Machine-learning estimates, not calculations

1. monoclinic ZrO₂ in P2₁/c, pair made of a N-for-O substitution and a Zr antisite on the O site: estimated HSE06 association energy (neutral defects, energy cost of separating the pair) 3.5 eV
2. alpha-SnO in P4/nmm, pair made of an Al-for-Sn substitution and a Sr-for-Sn substitution: ML-HSE06 association energy (Al(Sn) (q = -1) + Sr(Sn) (q = 0) ⇌ (Al(Sn)-Sr(Sn)) (q = -1), energy cost of separating the pair) 0.12 eV
3. zircon-type HfSiO₄, pair made of a C-for-O substitution and the H interstitial: estimated HSE06 association energy (n-type limit, E_F = E_c, energy cost of separating the pair) -0.63 eV
4. β-Ga2O3 in C2/m, C on O's site next to Mo on Ga's site: ML-HSE06 association energy (C(O) (q = +4) + Mo(Ga) (q = +3) ⇌ (C(O)-Mo(Ga)) (q = +7), energy cost of separating the pair) -2.88 eV
5. 2H-WS₂ in P6₃/mmc, pair made of an In-for-W substitution and a Si-for-S substitution: surrogate HSE06 association energy (In(W) (q = -2) + Si(S) (q = 0) ⇌ (In(W)-Si(S)) (q = -2), energy cost of separating the pair) 0.19 eV
6. sapphire (Al₂O₃), pair made of a Mg-for-Al substitution and the Fe interstitial: surrogate HSE06 association energy (Mg(Al) (q = -1) + Feᵢ (q = +3) ⇌ (Mg(Al)-Feᵢ) (q = +2), energy cost of separating the pair) 1.68 eV
7. wurtzite BeO in P6₃mc, pair made of an In-for-Be substitution and a Li-for-Be substitution: ML-HSE06 association energy (neutral defects, energy cost of separating the pair) 7.47 eV
8. InGaZnO4 in P2/m, Sr on Zn's site next to interstitial H, an ordered alloy: ML-predicted HSE06 association energy (neutral defects, energy cost of separating the pair) 0.22 eV